Estimates, from a fitted model

# ML-estimated energy gap [eV]; ML-estimated ΔH_f [eV/at.]; ML-estimated hardness [gigapascals]
Sb1.95As0.05S3: 1.71 -0.28 0.8
Ag2SnTe3: 0.23 -0.15 1.1
K2GeSe2.4S0.6: 2.34 -1.0 1.1
LiIn0.9Mn0.1I4O12: 3.54 -0.74 2.8
Cs2Sn4S9: 2.38 -0.79 1.3
Al2Tl8Cr3S3O13: 1.87 -1.6 2.7
Ge3H11InN6P2: 3.16 -0.12 3.0
Ba0.75Sr0.25Ru2O6: 0.30 -1.6 5.2